Estimates, from a fitted model

For each compound: ML-estimated band gap E_g [electron volts]; ML-estimated static dielectric constant ε(0); ML-estimated formation enthalpy [eV/atom]; ML-estimated volume per atom V₀ [Å³ per atom]
Fe2SbSeCl7: 2.2 7.8 -0.93 25.5
MgPt3O6: 1.2 12.7 -1.09 11.08
Lu2Te3: 1.2 16.3 -1.47 32.6
BrHoO: 5.6 12.8 -3.29 19.86
Br8MgRb2Sn: 3.0 6.8 -1.49 34.1
Ta2Se9: 0.66 11.8 -0.51 24.6
Cs1.2K0.8InAgBr6: 2.6 8.7 -1.37 33.8
LiInS0.19Se1.81: 2.6 8.8 -0.99 25.3